# Surrogate-model predictions (not simulated directly)

We ran an ML model of a dielectric-dependent hybrid+SOC on Ca0.5Pb0.5Sn0.75Ti0.25O3/Sr0.5Ca0.5Sn0.25Ti0.75O3 on a (001) BiScO3 substrate (remark: this method failed a lab check) and found that its ΔE_c (Sr0.5Ca0.5Sn0.25Ti0.75O3 relative to Ca0.5Pb0.5Sn0.75Ti0.25O3) is -0.8 eV.
We ran an ML model of a dielectric-dependent hybrid+SOC on strontium germanate/sodium antimonate on a (001) BaTiO3 substrate (remark: this method failed a lab check) and found that its ΔE_c (NaSbO3 relative to SrGeO3) is 0.0 eV.